# Properties predicted by machine learning (not calculations)

## Sr5(AsO4)3F (space group P63/m, #176), F vacancy hopping, ion charge: -1, path: the easiest
ML-r2SCAN on a learned potential's paths results
activation barrier for hopping: 0.5 eV

## MgSe2 (space group Pa-3, #205), O-for-Se substitution (OSe)
ML-r2SCAN with HSE06 band edges results
remark: further charges may be stable
trap level Et − Ev (0/−): 1.2 eV

## KNa3Pa4O12 (space group Im-3, #204)
ML-HSE results
estimated bandgap: 4.9 eV

## Ca3NBr3 (space group P21/m), N vacancy
ML-r2SCAN with HSE06 band edges results
remark: further charges may be stable
trap level Et − Ev (+/0): 3.3 eV

## GaSb/In0.375Al0.375Ga0.25As0.5Sb0.5 heterojunction, coherently strained to (001)-oriented In0.1875Al0.8125Sb
ML-HSE06 + spin-orbit coupling results
remark: this method failed a lab check
VBM of GaSb relative to In0.375Al0.375Ga0.25As0.5Sb0.5: 0.4 eV

## HfSiN2 (space group R-3m, #166)
ML-r²SCAN results
resistivity ρ at 300 K: 34 micro-ohm cm

## CsSiC3 (space group P-3m1)
ML-r²SCAN results
mean linear CTE at 300 K: 13 10⁻⁶/K

## Hf3Ge(100) [P42/n] on top of Ca2AsI(10-14) [R-3m]
ML-r2SCAN+rVV10 with HSE06 band edges results
remark: this method failed a lab check
electron injection barrier: 0.4 eV

## Zr4In2C4O17 (space group P-1, #2), neutral missing O atom (VO), O-rich
ML-HSE results
E_form: 4.5 eV

## LaIrSbO6 (space group P312, #149)
ML-HSE results
optical dielectric constant: 4.4

## LiBe6Sc4Hf12O36(10-10) (space group P6/m, #175)
ML-r²SCAN results
surface energy σ: 1.5 J m⁻²

## LaIr3O6 (space group C2/m, #12), vanadium-for-Ir substitution
ML-r2SCAN with HSE06 band edges results
remark: further charges may be stable
trap level Et − Ev (0/−): 2.1 eV

## amorphous Si90Ti7Al3 oxide
ML-r2SCAN+rVV10 results
remark: a learned potential made the glass
ρ: 2.3 g/cm^3

## Na2GeSe3 (space group Cmc21, #36)
ML-HSE results
estimated bandgap: 2.5 eV

## Sr2NiSn2Rh3 (space group P63/mmc, #194)
ML-r²SCAN results
plasma energy: 3.5 eV

## SrLa3Ag3Pb2Se9 (space group P4/mmm, #123)
ML-r2SCAN+rVV10 results
effective mass of electrons: 0.3 mₑ